{"compound": "Al0.625Ga0.375Sb/InAs0.875Sb0.125 on InP(001)", "method": "ML-HSE06 + SOC", "predicted first layer's gap [eV]": 1.0}
{"compound": "In0.4375Ga0.5625As/AlSb heterojunction grown on In0.875Al0.125Sb(001)", "method": "ML-HSE06 + SOC", "predicted first layer's gap [eV]": 0.07}
{"compound": "In0.5Ga0.5As/In0.1875Ga0.8125As0.625P0.375 on In0.625Al0.375As(001)", "method": "ML-HSE06 + SOC", "predicted first layer's gap [eV]": 0.6}
{"compound": "In0.3125Al0.6875As0.25P0.75/In0.5Ga0.5As0.625P0.375 heterojunction grown on GaAs(110)", "method": "ML-HSE06 + SOC", "predicted first layer's gap [eV]": 2.1}